{"formula": "RhCo3Ti4", "sg": "I4/mmm", "xc": "ML-r2SCAN", "imaginary dielectric function ε_2 (interband only) at 1.25 eV": 16.7}
{"formula": "ordered Sr0.8Ca0.2Ti", "sg": "P4/mmm", "xc": "ML-r2SCAN", "imaginary dielectric function ε_2 (interband only) at 1.25 eV": 23.5}
{"formula": "Sc2Te5Ag", "sg": "Cmcm", "xc": "ML-r2SCAN", "imaginary dielectric function ε_2 (interband only) at 1.25 eV": 11.5}
{"formula": "Sr8Fe2Ni3Pt3", "sg": "P4/mmm", "xc": "ML-r2SCAN", "imaginary dielectric function ε_2 (interband only) at 1.25 eV": 19.0}
{"formula": "Cu2AsSe", "sg": "P63/mmc", "xc": "ML-r2SCAN", "imaginary dielectric function ε_2 (interband only) at 1.25 eV": 20.0}
{"formula": "GaRhCoV", "sg": "F-43m", "xc": "ML-r2SCAN", "imaginary dielectric function ε_2 (interband only) at 1.25 eV": 22.3}
{"formula": "TiSiRu", "sg": "Cmmm", "xc": "ML-r2SCAN", "imaginary dielectric function ε_2 (interband only) at 1.25 eV": 25.1}
{"formula": "NbNi3", "sg": "Fm-3m", "xc": "ML-r2SCAN", "imaginary dielectric function ε_2 (interband only) at 1.25 eV": 30.0}
{"formula": "CdIn3Sr", "sg": "P63/mmc", "xc": "ML-r2SCAN", "imaginary dielectric function ε_2 (interband only) at 1.25 eV": 37.5}
{"formula": "CuZrSc4", "sg": "P4/mmm", "xc": "ML-r2SCAN", "imaginary dielectric function ε_2 (interband only) at 1.25 eV": 27.3}
{"formula": "MoScB2", "sg": "Amm2", "xc": "ML-r2SCAN", "imaginary dielectric function ε_2 (interband only) at 1.25 eV": 16.9}
{"formula": "Tb2Zr3Co4Cu3As3Pd", "sg": "R3m", "xc": "ML-r2SCAN", "imaginary dielectric function ε_2 (interband only) at 1.25 eV": 23.9}
{"formula": "Mn2CoV", "sg": "P4/mmm", "xc": "ML-r2SCAN", "imaginary dielectric function ε_2 (interband only) at 1.25 eV": 21.6}
{"formula": "ZnTmAs", "sg": "Pnma", "xc": "ML-r2SCAN", "imaginary dielectric function ε_2 (interband only) at 1.25 eV": 19.2}
{"formula": "Al3GaW3Ge2", "sg": "C2", "xc": "ML-r2SCAN", "imaginary dielectric function ε_2 (interband only) at 1.25 eV": 14.7}
{"formula": "Al2GaSn5", "sg": "I4/mcm", "xc": "ML-r2SCAN", "imaginary dielectric function ε_2 (interband only) at 1.25 eV": 60}